Values estimated by a neural network for possibly hypothetical materials

* HfTiO4 (Cm), hafnium interstitial, in the growth that favours it most: ML-r²SCAN with HSE06 band edges (remark: further charges may be stable) formation energy with Fermi level in mid gap -1.9 eV